monoclinic LiAsOS (P2_1); ML-r²SCAN; electron band mass 0.66 m_e
Pb3SnO5 (Pmn21), (120) surface; ML-r²SCAN; specific surface energy 0.43 J/m²
tetragonal Ag2BeSnSe4 (I-4), Al-on-Sn substitution; ML-HSE (remark: further charges may be stable); E(0/1−) - E_VBM 0.04 eV
tetragonal Sc3Sn4PSe7 (P-42m); ML-r²SCAN; shear modulus of elasticity 25.5 GPa
GdAlO3(110) on TiO2(101) (P4_2/mnm); ML-r2SCAN+rVV10 with HSE06 band edges (remark: 4f levels left out); valence-band edge of GdAlO3 above that of TiO2 -0.88 eV
Pt host with Cd solute at T = 600 K; ML-r²SCAN; GB segregation free energy -0.20 eV
amorphous Zn81Se19 oxide; ML-r2SCAN+rVV10 (remark: a learned potential made the glass); formation energy -1.54 eV atom⁻¹
Ge(110) on CaO2(001); ML-r2SCAN+rVV10 with HSE06 band edges; valence-band edge of Ge above that of CaO2 1.74 eV
tetragonal PtCu (P4/mmm); ML-r²SCAN; formation energy -0.15 eV atom⁻¹
Fm-3m Al(100) on I4/mcm Zr2Ni(101); ML-r2SCAN+rVV10 (remark: this method failed a lab check); work of separation W_sep 3.52 J/m²
cubic LiAgGe (210) (F-43m); ML-GGA-PBEsol; work function Φ 3.88 eV
amorphous Si47Al46Zr7 oxynitride with 37% N; ML-r2SCAN+rVV10 (remark: a learned potential made the glass); formation energy -2.36 eV atom⁻¹